Estimated by a model fitted to DFT

Formula; Symmetry; Case; Method; Result
hexagonal boron nitride; -; interstitial lithium adjacent to an antimony dopant on a boron site (Li_i–Sb_B); ML-estimated HSE06; pairing energy for Fermi energy at the conduction band edge (positive if bound) 2.81 eV
m-zirconia; -; sulfur dopant on an oxygen site adjacent to a magnesium dopant on a zirconium site (SO–MgZr); estimated HSE06; pairing energy for Mg_Zr[−2] + S_O[+4] → (Mg_Zr-S_O)[+2] (positive if bound) 3.43 eV
α-alumina; R-3c, #167; interstitial hydrogen adjacent to a barium dopant on an aluminum site (H_i–Ba_Al); ML-estimated HSE06; pairing energy for Ba_Al[−1] + H_i[−1] → (Ba_Al-H_i)[−2] (positive if bound) -0.14 eV
wurtzite gallium nitride; -; interstitial oxygen adjacent to a tungsten dopant on a gallium site (O_i–W_Ga); estimated HSE06; pairing energy for W_Ga[+3] + O_i[0] → (W_Ga-O_i)[+3] (positive if bound) 0.39 eV
β-silicon nitride; -; interstitial sodium adjacent to a missing nitrogen atom (Na_i–V_N); surrogate HSE06; pairing energy for neutral defects (positive if bound) 4.2 eV
rutile tin dioxide; P42/mnm, #136; interstitial carbon adjacent to a silicon dopant on a tin site (C_i–Si_Sn); estimated HSE06; pairing energy for neutral defects (positive if bound) 1.44 eV
InGaZnO4 (IGZO); P2/m, #10; scandium dopant on an indium site adjacent to a boron dopant on an indium site (ScIn–BIn), alloy with ordered site occupancy; surrogate HSE06; pairing energy for neutral defects (positive if bound) 0.11 eV
zinc-blende GaAs; F-43m; Li on Ga's site next to interstitial H; ML-estimated HSE06; pairing energy for Li_Ga[−1] + H_i[+1] → (Li_Ga-H_i)[0] (positive if bound) 1.1 eV